Neural-network predictions for known or invented materials (not simulated directly):

Q: What does ML-HSE give for a (110)-oriented surface of zinc germanium arsenide (I-42d, #122) (from the bulk band edges)?
A: The ionization potential (IP) is 5.2 eV.

Q: What does ML-HSE give for a (10-14)-oriented surface of YbCoGaO4 (R3m, #160) (from the bulk band edges)?
A: The ionization potential (IP) is 6.3 eV.

Q: What does ML-r2SCAN+rVV10 give for amorphous Ta0.47La0.23Ti0.2Nb0.1O2.17 (remark: a learned potential made the glass)?
A: The volumetric mass density is 6.5 g/cm3.

Q: What does ML-r2SCAN+rVV10 give for the Sb (0001)/SnS2 monolayer junction?
A: The unrelaxed work of separation W_sep is 0.3 J/m2.

Q: What does ML-r2SCAN+rVV10 on a learned potential's paths give for S migration by the interstitial mechanism in AlPSeS3 (P1) (path: the easiest)?
A: The activation energy for migration is 0.6 eV.

Task: estimate the ML-HSE result for Ga replacing Ge in Cu2CdGeTe4 (I-4, #82) (remark: further charges may be stable).
Answer: trap level Et − Ev (−/0) 0.0 eV

Task: estimate the ML-r2SCAN with HSE06 band edges result for VNi3 on Si(111) (remark: this method failed a lab check).
Answer: electron Schottky barrier 0.6 eV

Task: estimate the ML-r2SCAN+rVV10 result for the TiSe2/BiOCl monolayer junction.
Answer: unrelaxed work of separation W_sep 0.2 J/m2

Task: estimate the ML-r²SCAN result for Ba4Li7GeRh7Se16 (P42/mnm).
Answer: B0 57 GPa

Task: estimate the ML-r²SCAN result for Ba2Pt3IrO12 (C2/m, #12).
Answer: plasma frequency 1.2 eV

Task: estimate the ML-r2SCAN+rVV10 result for Se8H8O6Zn (C2/c, #15).
Answer: B0 19 GPa

Q: What does ML-r2SCAN+rVV10 give for Y6ZnTe3S2 (C2/m, #12)?
A: The elastic shear modulus is 44 GPa.

Q: What does ML-r2SCAN+rVV10 give for La15P3Se2S10 (P3)?
A: The plasma frequency is 3.4 eV.

Q: What does ML-r²SCAN give for OsPdAl2 (P4/mmm, #123)?
A: The plasma frequency is 5.0 eV.

Q: What does ML-r²SCAN give for a (111)-oriented surface of Mg8Se7O (F-43m, #216)?
A: The surface energy σ is 0.7 J/m2.

Q: What does ML-r²SCAN give for ScZnSn (Ibam, #72)?
A: The elastic shear modulus is 41 GPa.